# Output of a DFT surrogate (not first-principles results)

compound; space group; method; formation energy with SOC [eV atom⁻¹]
Tb2Ni2Al; Cmmm; ML-DFT (r2SCAN); -0.51
CaSiSe₃; P2₁/c; ML-r2SCAN+rVV10; -1.22
CoZn2Te2; Ibam; ML-DFT (r2SCAN); -0.15
Ta9Al6Co5ReW39; Cmmm; ML-DFT (r2SCAN); -0.07